Estimates, from a fitted model

For each compound: ML-estimated hardness [gigapascals]; ML-estimated total thermal conductivity [W/m·K]; ML-estimated melting point T_m [K]; ML-estimated tensile modulus [GPa]; ML-estimated volume per atom [Å³]
SnAu2Mn | 1.44 24.1 989 49.3 17.93
MnO6 | 1.56 2.84 321 21.4 14.27
Fe0.96Mg0.04AsS | 8.9 10.3 1380 263 14.61
BaCeNaSe3 | 1.68 1.14 1566 50.0 30.1
Mn6Ta7 (R-3m) | 11.2 22.9 2192 281 14.68
Co1.34Cr0.66RuGe | 7.0 7.8 1494 213 12.54
LaAgSnS3 | 1.73 0.63 1229 62 23.5
Zr0.92La0.08Ta4Sn5 | 4.91 7.0 1874 181 20.8
Ti5SiB2 | 16.1 21.1 2298 282 13.47
CS2O | 1.43 3.34 346 13.6 19.56
Pd2Ni6GaRb3 | 3.60 18.7 1066 60 21.0
EuO4 | 4.32 2.96 998 73 13.32
AsO | 1.89 3.71 645 27.1 17.43
La0.02Y0.98CrB4 | 24.6 13.9 2427 434 9.90
HfZrTiNbMoC5 | 24.3 14.6 2935 439 11.56
Sn2Al2O7 | 14.2 6.7 1992 282 10.59
La0.48Gd0.52 (R-3m) | 0.59 8.5 1314 44.7 34.8
Zn4Ti | 3.66 26.4 1168 137 15.15